Rough figures, taken from calculations and perturbed at random.

Here the conduction-band offset (film minus the substrate) for CuAlSe₂(110) on top of ZnSe(110) is given by approximate r²SCAN+rVV10 with HSE06 band edges as about 0.6 eV.
As for R-3m NaN3(01-12) on I41/amd HfSiO4(101), the conduction-band offset (film minus the substrate) with approximate r²SCAN+rVV10 with HSE06 band edges comes out at -0.50 eV.
Result for NdBO₃(101) on top of SiO₂(001) [P4₁2₁2] (remark: 4f levels left out), approximate r²SCAN+rVV10 with HSE06 band edges level, conduction-band offset (film minus the substrate): -0.65 eV.
The approximate r²SCAN+rVV10 with HSE06 band edges result for the conduction-band offset (film minus the substrate) of ZrSe₃(001) on top of Ba₂ZnBi₂(011) is about 0.3 eV.
Going by approximate r²SCAN+rVV10 with HSE06 band edges, the conduction-band offset (film minus the substrate) for BAs(110) on top of PtAs₂(110) should be about 0.93 eV.
